Properties predicted by machine learning for known or invented materials.

Calculations on the (10-1) facet of monoclinic Ag2Bi2GeS6 (space group C2/m, monoclinic) (from the bulk band edges) with ML-HSE06 yield an ionisation energy of 5.43 eV.
Calculations on the (10-12) surface of BaSrAg2P2 (space group P-3m1) (from the bulk band edges) with ML-r2SCAN+rVV10 yield an ionisation energy of 2.94 eV.
With ML-r²SCAN, we obtain for the (010) surface of RbBa2IO6 (space group P21/c) (from the bulk band edges) an ionisation energy of 5.67 eV.
With ML-r²SCAN, we obtain for the (011) surface of Ac3Zr2Re2Pb2O18 (space group P-1) (from the bulk band edges) an ionisation energy of 5.05 eV.
Calculations on the (101) facet of monoclinic PuVO5 (space group C2/c, monoclinic) (from the bulk band edges) with ML-r²SCAN yield an ionisation energy of 7.44 eV.
Calculations on the (10-12) facet of trigonal BiAlTeO6 (space group P-31c, trigonal) (from the bulk band edges) with ML-HSE06 yield an ionisation energy of 7.56 eV.
Calculations on the (10-2) facet of monoclinic barium selenate (space group P21/c, monoclinic) (from the bulk band edges) with ML-r²SCAN yield an ionisation energy of 7.55 eV.
With ML-r²SCAN, we obtain for the (10-13) facet of trigonal germanium selenide (space group P3m1, trigonal) (from the bulk band edges) an ionisation energy of 4.71 eV.
Calculations on the (210) facet of orthorhombic KNaLiP7 (space group Pbca, orthorhombic) (from the bulk band edges) with ML-r2SCAN+rVV10 yield an ionisation energy of 4.66 eV.
Calculations on the (110) surface of ZnCdTe2 (space group P42/nnm) (from the bulk band edges) with ML-r2SCAN+rVV10 yield an ionisation energy of 5.42 eV.
Calculations on the (011) surface of HgZrTe3 (space group Pbam) (from the bulk band edges) with ML-r²SCAN yield an ionisation energy of 5.05 eV.
Calculations on the (011) facet of orthorhombic Y2InN3 (space group Immm, orthorhombic) (from the bulk band edges) with ML-r²SCAN yield an ionisation energy of 3.80 eV.